# Learned estimates of DFT results for real and hypothetical materials

Compound & Space group & System & Method & Remark & VBM depth below vacuum [eV] \\
\hline
sodium lithium antimonide NaLi$_2$Sb & Fm$\bar{3}$m & (1 1 0) surface, from the bulk band edges & ML-DFT-r2SCAN & - & 3.71 \\
scandium gallium antimonide ScGa$_3$Sb$_4$ & Cm & (0 1 0) surface, from the bulk band edges & ML-DFT-r2SCAN & - & 4.58 \\
InSi3N5 & Imm2 & (001) surface, from the bulk band edges & ML-DFT-HSE06 & - & 6.13 \\
erbium osmium bromide Er$_6$OsBr$_{10}$ & P$\bar{1}$ & (0 0 1) surface, from the bulk band edges & ML-DFT-HSE06 & 4f levels left out & 4.23 \\
BaCrAs$_2$O$_7$(0 1 0) surface & P$\bar{1}$ & from the bulk band edges & ML-r2SCAN+U & - & 4.91 \\
Pt$_2$OBr$_2$(0 0 1) surface & I4$_1$/amd & from the bulk band edges & ML-DFT-HSE06 & - & 6.84 \\
Ag$_3$Rh(AsO$_4$)$_2$(1 1 0) surface & C2/m & from the bulk band edges & ML-DFT-HSE06 & - & 6.85 \\
potassium indium sulfide KIn$_3$S$_5$ & R32 & (01$\bar{1}$2) surface, from the bulk band edges & ML-DFT-HSE06 & - & 6.49 \\
Cu$_6$GeMoS$_8$(11$\bar{2}$0) surface & P6$_3$mc & from the bulk band edges & ML-DFT-r2SCAN & - & 5.06 \\
gadolinium ruthenium oxide Gd$_5$Ru$_2$O$_{12}$ & C2/m & (1 0 0) surface, from the bulk band edges & ML-DFT-r2SCAN & - & 3.29 \\
gadolinium aluminum iron oxide Gd$_2$AlFeO$_6$ & P2$_1$/c & (1 1 $\bar{3}$) surface, from the bulk band edges & ML-r2SCAN+U & - & 6.52 \\
BeCdSi2P4 & I-4 & (102) surface, from the bulk band edges & ML-DFT-HSE06 & - & 5.84 \\
chromium technetium fluoride CrTcF$_6$ & C2/m & (3 1 0) surface, from the bulk band edges & ML-DFT-r2SCAN & - & 6.91 \\
Sr$_2$Fe$_2$OSe$_2$F$_2$(1 1 8) surface & I4/mmm & from the bulk band edges & ML-DFT-r2SCAN & - & 3.86 \\
K$_2$LiIn$_5$As$_2$Se$_6$(11$\bar{2}$0) surface & R$\bar{3}$m & from the bulk band edges & ML-DFT-HSE06 & - & 5.26 \\
BaSr2O3 & Immm & (011) surface, from the bulk band edges & ML-r2SCAN+U & - & 3.01 \\
Ba$_2$SiTe$_2$Se$_2$(0 1 0) surface & P2$_1$/m & from the bulk band edges & ML-r2SCAN+rVV10 & - & 5.29 \\
Mn4AgBiW2O12 & P63/mmc & (10-10) surface, from the bulk band edges & ML-DFT-HSE06 & - & 5.55 \\
Sb2TeRh2Se8 & Pnma & (100) surface, from the bulk band edges & ML-r2SCAN+rVV10 & - & 5.13 \\
ordered Ga$_{0.5}$Al$_{1.5}$Te$_3$(0 0 1) surface & P$\bar{1}$ & from the bulk band edges & ML-DFT-HSE06 & - & 5.54 \\
C9H5N3 & P21/c & (001) surface, from the bulk band edges & ML-DFT-HSE06 & - & 6.32 \\
ordered Ca$_{0.25}$Sr$_{0.75}$S(1 1 1) surface & P4/mmm & from the bulk band edges & ML-DFT-HSE06 & - & 5.22 \\
FeAu2O4 & Pmna & (001) surface, from the bulk band edges & ML-DFT-r2SCAN & - & 6.32 \\
CsAl$_2$SbTe$_2$(1 1 2) surface & P$\bar{4}$m2 & from the bulk band edges & ML-DFT-HSE06 & - & 4.86 \\